# Properties predicted by machine learning for real and hypothetical materials (not first-principles results)

Calculations on I-42m Cu2ZnSiTe4(001) on R-3 CaSnO3(0001) with ML-r²SCAN+rVV10 (remark: this method failed a lab check) yield an ideal work of separation of 0.72 J m-2.